{"formula": "crystalline MoTa on top of Al2O3", "xc": "ML-DFT-r2SCAN", "remark": "a learned potential made the glass", "rigid work of separation [J/m^2]": 2.73}
{"formula": "Al(111)/Mo-terminated Mo3Si(110) (A15 type)", "xc": "ML-r²SCAN+rVV10", "remark": "this method failed a lab check", "interfacial cleavage energy [J/m^2]": 3.90}
{"formula": "InxAl1−xAs (x = 0.625)/CdxMg1−xSe (x = 0.375) heterostructure, pseudomorphic on Zn0.625Cd0.375Se(001)", "xc": "ML-HSE06 + spin-orbit coupling", "remark": "this method failed a lab check", "conduction-band offset (Cd0.375Mg0.625Se minus In0.625Al0.375As) [eV]": 0.12}
{"formula": "NiPS3 (2L)", "xc": "ML-r²SCAN+rVV10", "remark": "this method failed a lab check", "reversible work of separation per unit interface area [J/m^2]": 0.276}
{"formula": "RaSr7Al12O24Se2", "sg": "R3m", "xc": "ML-DD-r²SCANH with spin-orbit coupling", "predicted bandgap energy [eV]": 5.36}
{"formula": "MoCd2", "sg": "Immm", "xc": "ML-DFT-PBEsol", "ρ(300 K) [μΩ·cm]": 19.5}
{"formula": "Al0.6Sn0.4O1.7 on top of 4H-SiC", "xc": "ML-r²SCAN with hybrid band edges", "remark": "a learned potential made the glass; this method failed a lab check", "conduction-band offset (Al0.6Sn0.4O1.7 minus 4H-SiC) [eV]": -0.98}
{"formula": "Ba3Ti2In9Co5Ir4", "sg": "Cmc21", "xc": "ML-DFT-r2SCAN", "bulk modulus B [GPa]": 77}
{"formula": "MnSi", "sg": "P63/mmc", "case": "(10-11) surface", "xc": "ML-DFT-r2SCAN", "WF [eV]": 4.29}
{"formula": "PbTcBr6", "sg": "C2/m, no. 12", "case": "(20-1) surface plane", "xc": "ML-r²SCAN+rVV10", "γ_surf [J/m^2]": 0.15}
{"formula": "non-crystalline Ge33Si6Y61", "xc": "ML-r²SCAN with HSE06's shift", "remark": "a learned potential made the glass; this method failed a lab check", "predicted optical band gap (Tauc) [eV]": 2.26}
{"formula": "chalcopyrite BeSnP2", "case": "(101) surface plane, from the bulk band edges", "xc": "ML-r²SCAN+rVV10", "ionization energy [eV]": 5.03}